Estimates for ideal, clean interfaces

I4/mmm Rb2CaH4(001) on Pnma ThS2(100) | surrogate r²SCAN+rVV10 | W$_{sep}$ 0.2 J/m^2
Cu$_{6}$Sn$_{5}$(100)/Pd$_{2}$B(110) interface | surrogate r²SCAN+rVV10 | W$_{sep}$ 2.4 J/m^2
Pm-3m PdCu3(110) on Pa-3 PdSb2(110) | surrogate r²SCAN+rVV10 | W$_{sep}$ 3 J/m^2
Nb(100)/NbP(103) interface | surrogate r²SCAN+rVV10 | W$_{sep}$ 4 J/m^2
Pt$_{2}$Si(100)/Tc(0001) interface | surrogate r²SCAN+rVV10 | W$_{sep}$ 4.1 J/m^2
Zr$_{2}$Ni(110)/HoTl(111) interface | surrogate r²SCAN+rVV10 | W$_{sep}$ 3.1 J/m^2
SrTl(110)/TaB$_{2}$(0001) interface | surrogate r²SCAN+rVV10 | W$_{sep}$ 2.5 J/m^2
CoGe$_{2}$(111)/Zr$_{3}$Te(110) interface | surrogate r²SCAN+rVV10 | W$_{sep}$ 4.2 J/m^2
P4/mmm FeNi(001) on P-62m Pd2Si(10-10) | surrogate r²SCAN+rVV10 | W$_{sep}$ 3.8 J/m^2
Cmcm ZrTe5(010) on Fm-3m Ir(110) | surrogate r²SCAN+rVV10 | W$_{sep}$ 2 J/m^2
Mo$_{2}$B(001)/Ag(100) interface | surrogate r²SCAN+rVV10 | W$_{sep}$ 3.1 J/m^2
NdB$_{6}$(111)/MgAl$_{2}$O$_{4}$(111) interface | surrogate r²SCAN+rVV10 (remark: this method failed a lab check: work of separation) | W$_{sep}$ 2.2 J/m^2
PdAs$_{2}$(100)/NbAs(001) interface | surrogate r²SCAN+rVV10 | W$_{sep}$ 3.3 J/m^2
PdGe(111)/Tm$_{2}$O$_{2}$S(0001) interface | surrogate r²SCAN+rVV10 (remark: this method failed a lab check: work of separation) | W$_{sep}$ 1.3 J/m^2
NbPd$_{3}$(101)/Sn$_{2}$S$_{3}$(001) interface | surrogate r²SCAN+rVV10 (remark: this method failed a lab check: work of separation) | W$_{sep}$ 3.3 J/m^2
TmTl(110)/ErMg(110) interface | surrogate r²SCAN+rVV10 | W$_{sep}$ 2.2 J/m^2
TbHg(110)/NdCd(110) interface | surrogate r²SCAN+rVV10 | W$_{sep}$ 2.3 J/m^2
I4/mmm La2BiO2(101) on Pm-3m SrMg(110) | surrogate r²SCAN+rVV10 | W$_{sep}$ 1.5 J/m^2
C2/c CaAl4O7(100) on P-421m BaTe3(100) | surrogate r²SCAN+rVV10 | W$_{sep}$ 0.3 J/m^2
R3m Ga3PO7(11-20) on I4/mmm Ca4As2O(001) | surrogate r²SCAN+rVV10 | W$_{sep}$ 2.5 J/m^2
Fm-3m ZrC(100) on Fm-3m NaF(100) | surrogate r²SCAN+rVV10 (remark: this method failed a lab check: work of separation) | W$_{sep}$ 1.3 J/m^2
B$_{13}$C$_{2}$(01$\bar{1}$2)/InGaP$_{2}$(100) [zincblende (110)] interface | surrogate r²SCAN+rVV10 (remark: this method failed a lab check: work of separation) | W$_{sep}$ 2.2 J/m^2
P4/nmm LiOH(001) on Pnnm FeP2(001) | surrogate r²SCAN+rVV10 | W$_{sep}$ 0.5 J/m^2
Ti-terminated Ti$_{3}$SiC$_{2}$(0001) with a K(110) overlayer | surrogate r²SCAN+rVV10 (remark: this method has passed no lab check, and failed one on pairs that react) | W$_{sep}$ 0.8 J/m^2